# Machine-learning estimates for real and hypothetical materials (not first-principles results)

[ML-HSE06+SOC] AlAs/InP0.9375As0.0625 heterojunction on a (001) Al0.4375Ga0.5625Sb substrate (remark: this method failed a lab check): valence-band edge of AlAs above that of InAs0.0625P0.9375 = 0.04 eV
[ML-HSE06+SOC] Si0.875Sn0.125/Si0.1875Ge0.8125 on Si0.25Ge0.75(001) (remark: this method failed a lab check): valence-band edge of Si0.875Sn0.125 above that of Si0.1875Ge0.8125 = -0.31 eV